Rough figures, taken from calculations and perturbed at random

compound & system & functional & transition level above valence band (+2/+1) [eV] \\
\hline
α-Al2O3 & Fe_Al substitution & approximate HSE06 & 0.49 \\